# A fitted model's guesses for known or invented materials (not simulated directly)

Task: estimate the ML-r2SCAN result for B in Ti at 600 K.
Answer: free energy of segregation to grain boundaries -0.4 eV

Task: estimate the ML-r2SCAN+rVV10 result for amorphous La83B17 oxide (remark: a learned potential made the glass).
Answer: Young's modulus 76 GPa

Task: estimate the ML-r2SCAN+rVV10 with HSE06 band edges result for the N_Te defect in ordered CdTe0.75Se0.25 [R3m] (in the growth environment that most promotes this defect) (remark: further charges may be stable).
Answer: formation energy with Fermi level in mid gap 2.7 eV

Task: estimate the ML-HSE06 result for ZnWBiO6 [P4_2nm].
Answer: predicted band gap 0.1 eV

Task: estimate the ML model of a dielectric-dependent hybrid + spin-orbit coupling result for β-AlGaO3/β-Al0.75Ga1.25O3 on β-Al1.25Ga0.75O3(001) (remark: this method failed a lab check).
Answer: hole barrier from the first layer into the second -0.1 eV

Task: estimate the ML-r2SCAN result for the (001) surface of CuMgVO4 [Cmcm].
Answer: ionization energy 5.5 eV

Q: What does ML-r2SCAN+rVV10 give for the neutral v_Cd defect in ordered CdTe0.8Se0.2 [P3m1] (Cd-rich)?
A: The formation energy is 2.6 eV.

Task: estimate the ML-r2SCAN+rVV10 result for the interface between Ni(111) and β-NaFeO2-type LiGaO2(010) (remark: this method failed a lab check).
Answer: work of separation 1.6 J/m²

Task: estimate the ML-r2SCAN result for OsTi on an a-HfO2 substrate, with 2 O/nm² at the interface (remark: a learned potential made the glass).
Answer: unrelaxed work of separation 3.8 J/m²

Task: estimate the ML-r2SCAN, from the Fermi surface result for UMn4Al8 [I4/mmm].
Answer: mean plasma frequency 2.5 eV

Task: estimate the ML-r2SCAN result for Rb6BeSe4 [P2_1].
Answer: electronic permittivity by r2SCAN 3.4

Task: estimate the ML-r2SCAN result for Ag2SiSe3 (111) [Cc].
Answer: surface energy 0.3 J/m2

Q: What does ML-BEEF-vdW, on RPBE's structures give for the (100) surface of MnPt7 [Fm-3m]?
A: The adsorption energy of O by BEEF-vdW is 1.0 eV.

Q: What does ML-r2SCAN, quasi-harmonic to first order give for Pt2Sc2O7 [Fd-3m]?
A: The mean linear thermal expansion at 300 K by r2SCAN is 7 10⁻⁶/K.

Task: estimate the ML-r2SCAN result for amorphous LaSiAlOxNy (La:Si:Al = 39:37:24, O:N = 74:26) (remark: a learned potential made the glass).
Answer: formation energy -2.8 eV/atom

Q: What does ML-r2SCAN give for ZrNiGa2 [R-3m]?
A: The predicted band gap is 0.0 eV.

Task: estimate the ML-r2SCAN+rVV10 with HSE06 band edges result for Te(10-10) (P3_121) on CsF(100) (Fm-3m).
Answer: valence offset (film less substrate) 2.8 eV

Task: estimate the ML-r2SCAN+rVV10 result for amorphous Mg30Sb19Se14Te37 (remark: a learned potential made the glass).
Answer: density 4.9 g/cm³

Q: What does ML-r2SCAN+rVV10 give for Ti3Cu3Sb4 [Fdd2]?
A: The plasma frequency is 1.9 eV.

Q: What does ML-r2SCAN+rVV10 give for single-layer GeSe contacted by Pd(111)?
A: The unrelaxed work of separation is 2.3 J/m².

Task: estimate the ML-r2SCAN+rVV10 result for Er2TeSe2 [Immm].
Answer: hole mass 0.5 m_e

Task: estimate the ML-r2SCAN result for P at infinite dilution in columbium (Nb).
Answer: heat of solution from its element -1.4 eV

Task: estimate the ML-r2SCAN+rVV10 result for single-layer WSSe (S side down) contacted by PdTe2.
Answer: unrelaxed work of separation 0.3 J/m²

Q: What does ML-r2SCAN give for the Hg_Pr + Pr_Hg antisite pair in PrHg2 [P6/mmm] (charge: 0)?
A: The energy to exchange two nearby atoms is 2.5 eV.

Task: estimate the ML-r2SCAN result for Y5Sn3 on top of CdTe(110).
Answer: interface energy -0.8 J/m²

Q: What does ML-r2SCAN give for amorphous Si43Al36Zr21 oxide (remark: a learned potential made the glass)?
A: The static dielectric constant is 8.

Q: What does ML-r2SCAN+rVV10 with HSE06 band edges give for the ScAl3(110) (Pm-3m)/BaS(100) (Fm-3m) contact (remark: this method failed a lab check)?
A: The electron barrier is 0.3 eV.

Q: What does ML-PBEsol give for Ti3AgC2 [P6_3/mmc]?
A: The predicted band gap is 0.0 eV.

Q: What does ML-r2SCAN give for Ta5Ti4Pb15O10 [P4/nmm]?
A: The predicted band gap is 0.0 eV.

Q: What does ML-r2SCAN+rVV10 give for SiS2(100) (Ibam) on a PbS(100) (Fm-3m) substrate, fit 2 (remark: this method failed a lab check)?
A: The work of separation is 0.2 J/m².

Q: What does ML-r2SCAN, quasi-harmonic to first order give for TaCoP [Pnma]?
A: The mean linear thermal expansion at 300 K by r2SCAN is 7 10⁻⁶/K.

Task: estimate the ML-r2SCAN result for CaBi2 on top of Si(001).
Answer: interface energy 0.4 J/m²